The following values are all machine-learning estimates of the named functional's results, rather than calculations or measurements. Some random noise has been added.

ML-estimated DFT (r2SCAN) | an overlayer of nickel(001) on zirconia(101) (tetragonal zirconia structure) with 13.2 magnesium atoms per square nanometre at the buried interface (remark: not checked against measurements) | work of separation after relaxation | 0.9 J m⁻²
Next is rhodium(111) in contact with Si-terminated lanthanum oxyorthosilicate (010) (X1 oxyorthosilicate type) across an interface containing oxygen at an areal density of 4.8 nm^-2 (remark: this method failed a lab check: a work of adhesion's change between two substrates), where ML-estimated r2SCAN+rVV10 puts the relaxed separation work at 1.3 J m⁻².
The ML-estimated r2SCAN+rVV10 prediction for the work of separation (relaxed, with the impurity staying on whichever surface gives the lower energy) of yttrium fluoride (001) (β-YF3 type) covered first with 9.2e14 sulfur atoms per square centimetre and then with CuPd(110) (remark: this method failed a lab check: a work of adhesion's change between two substrates) is about 0.6 J m⁻².
System: Pt-terminated PtCoO2(0001) (delafossite type) coated with gold(111), with nitrogen at a dose of 8.3e14 cm^-2 at the boundary (remark: not checked against measurements); functional: ML-estimated DFT (r2SCAN); relaxed separation energy per unit area: 0.27 J m⁻².
For ruthenium aluminide (110) on tantalum monoboride (111) (CrB type) with 12.8 atoms of carbon per square nanometre where the two meet (remark: this method has passed no lab check, and failed one on pairs that react), the ML-estimated r2SCAN+rVV10 relaxed separation work (lower of the values for leaving the impurity on the film or on the substrate) is 3.3 J m⁻².
The ML-estimated r2SCAN+rVV10 interfacial work of separation (both surfaces relaxed, impurity retained by the one that binds it more strongly) for the gold(111)/BaO-terminated barium zirconate (001) (cubic perovskite type) interface with 1/4 ML of fluorine (remark: this method failed a lab check: a work of adhesion's change between two substrates) is 0.68 J m⁻².
For divanadium carbide (110) (ζ-Fe2N type) covered first with 9.2e14 nitrogen atoms per square centimetre and then with titanium nitride (001) (remark: not checked against measurements), the ML-estimated DFT (r2SCAN) relaxed work of separation is 0.6 J m⁻².
Turning to a layer of palladium(111) on a substrate of magnesium aluminate (001) (spinel type) with aluminum at a coverage of 0.19 ML sandwiched between them (remark: this method failed a lab check: a work of adhesion's change between two substrates), the ML-estimated r2SCAN+rVV10 relaxed work of separation amounts to 1.4 J m⁻².
If ML-estimated DFT (r2SCAN) is used for the cobalt aluminide (110)-on-titanium disilicide (111) (C54 structure) interface carrying 0.19 ML of boron (remark: not checked against measurements), the resulting relaxed separation energy per unit area is 2.94 J m⁻².
For a system consisting of a layer of ruthenium(0001) on a substrate of Si-terminated lanthanum oxyorthosilicate (010) (X1 oxyorthosilicate type) with a sheet density of 1.6e14 carbon atoms per cm² sandwiched between them (remark: not checked against measurements), the ML-estimated DFT (r2SCAN) relaxed interfacial work of separation is about 0.8 J m⁻².
ML-estimated r2SCAN+rVV10 separation energy per unit area (after relaxation, impurity kept on the side that minimizes the energy) for the interface between ruthenium(0001) and C-terminated tungsten carbide (0001) (tungsten carbide type) containing 6.2 phosphorus atoms per square nanometre (remark: this method has passed no lab check, and failed one on pairs that react): 1.8 J m⁻².
For the impurity-modified work of separation of hafnium monosilicide (210) (FeB type) coated with Al3Sc(111), with 0.25 ML of boron at the boundary (remark: this method has passed no lab check, and failed one on pairs that react), ML-estimated r2SCAN+rVV10 yields 2.9 J m⁻².
The ML-estimated r2SCAN+rVV10 value of the work of adhesion (energy per area to part the interface into relaxed surfaces, leaving the impurity where the energy is lower) for AgMg(110)/ditungsten boride (101) (CuAl2 type) with titanium at a dose of 3.3e14 cm^-2 between film and substrate (remark: this method has passed no lab check, and failed one on pairs that react) is 2.9 J m⁻².
What does ML-estimated r2SCAN+rVV10 give for the relaxed work of separation (impurity left on the energetically preferred surface) of an interface holding chlorine at a coverage of 0.59 ML between rhodium(111) and silica(111) (α-cristobalite structure) (remark: this method failed a lab check: a work of adhesion's change between two substrates)? about 0.33 J m⁻².
ML-estimated DFT (r2SCAN) | a film of Al3Sc(111) on titanium monosilicide (001) (FeB type) with titanium at an areal density of 13.5 nm^-2 at the interface (remark: not checked against measurements) | relaxed work of separation (cost per unit area of detaching the film, with the impurity on the more favourable face) | 3.0 J m⁻²
Estimated work of adhesion (energy per area to part the interface into relaxed surfaces, leaving the impurity where the energy is lower) for a layer of copper(111) on a substrate of yttrium tantalate (010) (M′-fergusonite type) with 10.2 atoms/nm² of manganese sandwiched between them (remark: not checked against measurements) (ML-estimated DFT (r2SCAN)): about 1.07 J m⁻².
In this work, the work of adhesion (energy per area to part the interface into relaxed surfaces, leaving the impurity where the energy is lower) for bismuth(0001) on MgB-terminated magnesium diboride (10-14) (aluminium diboride type) with 5.8e14 fluorine atoms per square centimetre trapped beneath the film (remark: not checked against measurements) at the ML-estimated DFT (r2SCAN) level is 0.3 J m⁻².
